Estimates for ideal, clean interfaces

We ran ML-r2SCAN+rVV10 on Cmcm CrB(010) on Fd-3m MgAl2O4(100) (remark: this method failed a lab check: work of separation) and found that its work of separation per unit area is 2.48 J m⁻². We ran ML-r2SCAN+rVV10 on hexagonal YCu5(11-21)/hexagonal BaAgSb(0001) (remark: this method failed a lab check: work of separation) and found that its work of separation per unit area is 0.94 J m⁻². We ran ML-r2SCAN+rVV10 on cubic Co2MnSi(110)/hexagonal LiO(11-20) (remark: this method failed a lab check: work of separation) and found that its work of separation per unit area is 2.68 J m⁻². We ran ML-r2SCAN+rVV10 on Ti(0001) on a NbB(111) (CrB structure) substrate (remark: this method has passed no lab check, and failed one on pairs that react) and found that its interface separation energy is 4.93 J m⁻².